Estimates, from a fitted model

For each compound: ML-estimated heat of formation [eV/atom]; ML-estimated linear thermal expansion coefficient [10⁻⁶/K]; ML-estimated melting point [kelvin]; ML-estimated volume per atom V₀ [Å³]; ML-estimated Debye temperature [K]
DyRb2LiCl6, -2.44 34 980 27.7 204
CuBiCl2O, -1.02 16 844 18.91 213
R-3m AuOF, -0.51 11 829 13.74 224
KFe(SeO4)2, -1.21 17 917 14.76 312
AlFeSe3, -0.72 13 1208 21.9 217
CeZnH2S4, -1.15 13 1108 18.88 282
RuCo2Br7, -0.59 23 637 26.4 137
Mg2GeH2O5, -2.22 9 1346 10.47 524
CoOH, -0.92 15 999 7.89 508
Sr3AsCl2F9, -3.25 21 918 16.26 283
Ir3Li2O7, -1.25 12 1373 10.42 355
NiSn2, -0.24 16 1014 19.43 243
CsMg2F5, -3.65 22 1212 15.31 367
NaMg2, 0.00 38 680 27.2 325
La2Ta, 0.09 7.9 1382 30.1 160
Ce2Mn3O10, -2.70 7.6 1804 11.51 478
CuO3, -0.17 20 589 11.78 329
Li8SnSe6, -1.22 24 1174 20.0 275
ScClO, -3.34 12 1757 17.89 358
SbS3O9F3, -1.56 25 428 14.82 219
K5FeO4, -1.57 23 1127 19.43 285
Li3Co, 0.09 30 626 15.79 305
Mo0.98Ta0.02S2, -1.00 7.9 1571 17.66 306
cubic Fe2.03Si0.97O4 (Fd-3m), -2.18 7.4 1676 9.97 592